Ge₂NiRuO₈ (Cmmm, No. 65) by ML-r2SCAN+U -> 12 component of the elastic stiffness tensor in Voigt notation 26 GPa
CaGe₂O₅ (C2, No. 5) by ML-r2SCAN meta-GGA -> 12 component of the elastic stiffness tensor in Voigt notation 96 GPa